| Compound | Space group | System | Method | Result |
|---|---|---|---|---|
| monoclinic Bi₃ScCr₂O₁₂ | C2/c | - | ML-r2SCAN meta-GGA | estimated band gap 2.20 eV |
| Sn2TiO6 | P3m1 | - | ML-r2SCAN meta-GGA | bulk modulus 192 GPa |
| CdZnSeS | Pca21 | (010) surface | ML-r2SCAN meta-GGA | ionization potential 6.06 eV |
| orthorhombic La₃Ga₅ | Cmcm | - | ML-r2SCAN meta-GGA | shear modulus 36.1 GPa |